Machine-learning estimates, not calculations

## C (Fd-3m), interstitial Be next to interstitial Mn
ML-DFT-HSE06 results
complex binding energy (positive if bound) for Be_i^{×} + Mn_i^{•} ⇌ (Be_i–Mn_i)^{•}: 2.01 eV

## monoclinic gallium oxide, complex of a vanadium interstitial defect and Nb substituting for Ga
ML-DFT-HSE06 results
remark: shallow levels aren't counted
trap level Et − Ev (+4/+3): 2.09 eV

## HfZrO4 (HZO) (Pc), nearest-neighbor V_O–Cu_Hf pair, chemically ordered alloy
ML-DFT-HSE06 results
complex binding energy (positive if bound) for Cu_Hf′′′ + V_O′ ⇌ (Cu_Hf–V_O)′′′′: 0.66 eV

## wurtzite gallium nitride, nearest-neighbor V_N–S_N pair
estimated DFT-HSE06 results
remark: shallow levels aren't counted
trap level Et − Ev (+1/0): 2.57 eV

## B4 zinc oxide, nearest-neighbor Ge_Zn–Al_Zn pair
ML-estimated DFT-HSE06 results
complex binding energy (positive if bound) for Al_Zn^{•} + Ge_Zn^{•} ⇌ (Al_Zn–Ge_Zn)^{••}: -0.58 eV

## diamond-cubic germanium (Fd-3m), nearest-neighbor Li_i–F_i pair
ML-DFT-HSE06 results
complex binding energy (positive if bound) for F_i′ + Li_i^{•} ⇌ (F_i–Li_i)^{×}: 0.55 eV

## ZrO2 (zirconia) (P42/nmc), diffusion of the S_O-V_O complex, tetragonal, q = +2
ML-predicted DFT-r2SCAN results
migration barrier: 1.49 eV

## ZB indium phosphide, nearest-neighbor Na_i–Hf_In pair
ML-predicted DFT-HSE06 results
complex binding energy (positive if bound) for Hf_In^{•} + Na_i^{•} ⇌ (Hf_In–Na_i)^{••}: -0.33 eV